Surrogate-model predictions

trigonal SnS2 (0001) on tetragonal Ca4As2O (001) by ML-estimated r2SCAN+rVV10 -> work of separation W_sep 0.67 J/m2
Chevrel-phase Mo3Te4 (10-11) on orthorhombic Si2N2O (110) by ML-estimated r2SCAN+rVV10 (remark: this method failed a lab check: work of separation) -> work of separation W_sep 1.06 J/m2
orthorhombic RuB2 (110) on tetragonal BiOI (001) by ML-estimated r2SCAN+rVV10 (remark: this method failed a lab check: work of separation) -> work of separation W_sep 0.36 J/m2
B2 HoMg (100) on monoclinic Pt3Si (10-1) by ML-estimated r2SCAN+rVV10 -> work of separation W_sep 4.12 J/m2
Hf (0001)/TaSi2 (10−11) interface by ML-estimated r2SCAN+rVV10 (remark: this method has passed no lab check, and failed one on pairs that react) -> work of separation W_sep 3.92 J/m2
cubic Ir (110) on L12 ScRh3 (100) by ML-estimated r2SCAN+rVV10 -> work of separation W_sep 4.93 J/m2
rhombohedral PdCoO2 (01-12) on fcc Ni (100) by ML-estimated r2SCAN+rVV10 -> work of separation W_sep 3.05 J/m2
hexagonal TaSi2 (10-10) on fcc Pt (110) by ML-estimated r2SCAN+rVV10 -> work of separation W_sep 5.57 J/m2